Estimated by a model fitted to DFT

F at a site normally held by O as a nearest neighbour of Sr at a site normally held by Ti in anatase TiO2 was studied in ML-predicted HSE06 (remark: shallow levels aren't counted), where its transition level above valence band (+2/+1) equals 0.76 eV.

A complex of an extra, interstitial Ga atom and a Ga atom at an interstitial site in wurtzite GaN was studied in ML-estimated HSE06, where its binding energy (positive if they attract) (Ga_i(+2) + Ga_i(+2) → Ga_i–Ga_i(+4)) equals -1.01 eV.

Within ML-estimated r2SCAN, Te on the O site paired with a O vacancy, q = +2 in tetragonal SrTiO3 is found to have a rate-limiting migration barrier of 1.53 eV.

Within surrogate r2SCAN, interstitial Ge with charge +4 in LaAlO3 (rhombohedral) is found to have an energy barrier for diffusion (excluding formation) of 2.16 eV.

A nearest-neighbor pair of Ga substituting for Zr and substitutional C on the Zr sublattice in monoclinic ZrO2 was studied in ML-predicted HSE06 (remark: shallow levels aren't counted), where its ε(-3/-5) − E_V equals 4.93 eV.

The F_O-Re_Si complex in hafnon, HfSiO4 was studied in ML-HSE06 (remark: shallow levels aren't counted), where its energy of the +3/+2 transition above the valence band top equals 2.26 eV.

Ta in interstitial configuration, q = +2 in CdTe (zinc-blende) was studied in surrogate r2SCAN, where its migration barrier equals 1.19 eV.

Within ML-HSE06, a sodium atom at an interstitial site beside a germanium vacancy in rutile GeO2 is found to have a binding energy of the neutral pair of 4.05 eV.

The Be-on-Al substitution paired with substitutional Fe on the Al site at nearest-neighbour distance in α-Al2O3 was studied in ML-HSE06, where its energy released by the reaction Be_Al(+1) + Fe_Al(+2) → Be_Al–Fe_Al(+3) equals -0.28 eV.

La on Si's site next to N on Si's site in silicon was studied in ML-estimated HSE06 (remark: shallow levels aren't counted), where its +2/+1 level, VBM-referenced equals 0.06 eV.

Within ML-predicted HSE06, the K_Ga-V_P complex in zinc-blende GaP (remark: shallow levels aren't counted) is found to have a position of the +1/-1 level above the VBM of 0.89 eV.

Within ML-predicted r2SCAN, Ar migration by the interstitial mechanism in Ga2O3 (C2/m) (β-phase, charge +2) is found to have an activation energy for migration of 0.86 eV.